Machine-learned estimates follow: all values approximate what the named method would give, and none is a calculation or measurement. Some random noise has been added.

According to ML-r2SCAN+rVV10, the relaxed film-substrate work of separation for an overlayer of Rh(111) on rhombohedral perovskite-type LaAlO3(10-14) with Si at 0.60 monolayer coverage at the buried interface (remark: this method failed a lab check: a work of adhesion's change between two substrates) equals about 1.7 J/m².
Note that the ML-r2SCAN+rVV10 work of separation (relaxed separated slabs minus the joined interface, per unit area, with the impurity on its preferred side) for fluorite-type SrF2(111) coated with Pt(001), with 0.20 ML of O at the boundary (remark: this method failed a lab check: a work of adhesion's change between two substrates) is 0.6 J/m².
For the W(110)/Si-ended FeSi-type CoSi(111) stack with 1.1e15 atoms/cm² of Si between the layers (remark: this method has passed no lab check, and failed one on pairs that react), the ML-r2SCAN+rVV10 work of separation (relaxed separated slabs minus the joined interface, per unit area, with the impurity on its preferred side) is about 3.81 J/m².
The interfacial work of separation (both surfaces relaxed, impurity retained by the one that binds it more strongly) for an overlayer of Ca(111) on Ti-ended 211 MAX-type Ti2AlC(0001) with C at 4.1 atoms per nm² at the buried interface (remark: not checked against measurements), according to ML-r2SCAN, is 2.63 J/m2.
Estimated relaxed film-substrate work of separation for the interface between Ag(111) and Mn5Si3-type Ti5Si3(10-10) containing 13.2 N atoms per square nanometre (remark: not checked against measurements) (ML-r2SCAN): 0.47 J/m2.
Note on an overlayer of Cu(001) on MnP-type NiSi(011) with an amount of B equivalent to 3/4 ML at the buried interface (remark: this method has passed no lab check, and failed one on pairs that react): separation energy per unit area (after relaxation, impurity kept on the side that minimizes the energy) with ML-r2SCAN+rVV10 is about 2.8 J/m2.
Question: For the Mg(0001)/B-ended MgB2(0001) (aluminium diboride structure) interface after the addition of Zr at a coverage of 0.43 ML (remark: not checked against measurements), what is the separation energy per unit area (after relaxation, impurity kept on the side that minimizes the energy) in ML-r2SCAN? Answer: 2.3 J/m².
The ML-r2SCAN+rVV10 functional places the relaxed interfacial work of separation for the Au(001)/CuAl2-type Ta2B(101) interface with Al at 3.1 atoms per nm² (remark: this method has passed no lab check, and failed one on pairs that react) at 3.4 J/m2.
Evaluating the film-substrate work of separation (including relaxation, with the impurity remaining on the surface where it is more stable) for the Co(0001)/Mo2C(101) (ζ-Fe2N structure) stack with Al at a dose of 1.2e15 cm^-2 between the layers (remark: this method has passed no lab check, and failed one on pairs that react) with ML-r2SCAN+rVV10 gives 3.26 J/m2.
Based on ML-r2SCAN, the work of separation for the Ag(111)/ζ-Fe2N-type W2C(101) junction incorporating O at 3/4 monolayer coverage (remark: not checked against measurements) is estimated at about 0.54 J/m2.
The table lists the ML-r2SCAN work of separation for the interface between NiAl(110) and WSi-ended W5Si3(110) (W5Si3 structure) containing F at an areal density of 6.7 nm^-2 (remark: not checked against measurements) as 0.9 J/m².
With exchange and correlation described by ML-r2SCAN, the film-substrate work of separation (including relaxation, with the impurity remaining on the surface where it is more stable) for an interface holding F at 0.71 monolayer coverage between Sn(100) and TiSi2(010) (C54 structure) (remark: not checked against measurements) is 0.00 J/m².
The work of separation obtained with ML-r2SCAN+rVV10 for CuPd(110)/Hf-ended orthorhombic perovskite-type SrHfO3(101) with B at a dose of 7.5e14 cm^-2 between film and substrate (remark: this method failed a lab check: a work of adhesion's change between two substrates) is 2.2 J/m2.
ML-r2SCAN+rVV10 puts the relaxed interfacial work of separation for a film of In(101) on TaN(110) (rock salt structure) with an amount of B equivalent to 0.45 ML at the interface (remark: this method has passed no lab check, and failed one on pairs that react) at 1.9 J/m².
Our ML-r2SCAN estimate of the relaxed separation work (lower of the values for leaving the impurity on the film or on the substrate) for a layer of Os(0001) on a substrate of BeO(11-20) (wurtzite structure) with Cl at a coverage of 0.58 ML sandwiched between them (remark: not checked against measurements) is 0.0 J/m².
Q: What is the ML-r2SCAN relaxed film-substrate work of separation for the Ga(010)/WSi-ended W5Si3(110) (W5Si3 structure) stack with an amount of Cl equivalent to 1.86 ML between the layers (remark: not checked against measurements)? A: about 1.1 J/m².
